Every entry in this file is a machine-learned estimate of what the listed functional would return, not a calculated or measured result. Some random noise has been added.

When the Nb-Cu pair (Nb_i–Cu_i) in zinc blende InP (F-43m, no. 216) is treated with estimated HSE06, the complex binding energy for neutral defects (positive if bound) is 0.4 eV.
Within estimated HSE06, the E_b for neutral defects (isolated defects minus complex) for the Cu-Nb pair (CuSi–NbSi) in zinc-blende SiGe (modeled as an ordered alloy) comes to 1.2 eV.
The predicted E$_b$ for neutral pair from neutral constituents (positive if bound) for interstitial O next to interstitial S in alpha-SnO (P4/nmm), using estimated HSE06, is about 0.25 eV.
For K (bcc) on SiGe(110) with the Au_i defect at the interface (remark: an idealized interface), the segregation energy (dopant energy at the best interface site minus that inside the semiconductor) expected from estimated r2SCAN is -3.05 eV.
When a layer of Ag(001) on a substrate of MoSi₂(001) with 1.1e15 atoms/cm² of N sandwiched between them (remark: not checked against measurements) is treated with estimated r2SCAN, the work of adhesion (energy per area to part the interface into relaxed surfaces, leaving the impurity where the energy is lower) is 0.7 J/m2.
The relaxed separation work (lower of the values for leaving the impurity on the film or on the substrate) obtained with estimated r2SCAN for the Ce(111)/PtCoO₂(11-20) boundary decorated with 2.3e14 Cr atoms per square centimetre (remark: not checked against measurements) is 5.4 J/m2.
System: the copper–scandium complex (Cu_i–Sc_i) in Si; functional: estimated HSE06; binding energy of the complex (neutral pair from neutral constituents, energy released on pairing): 0.6 eV.
According to estimated r2SCAN, the interface segregation energy (lowest-energy interface site minus semiconductor bulk site) for interstitial Ti placed at the Nb₃Pt-on-Si(110) interface (remark: an idealized interface) equals -1.8 eV.
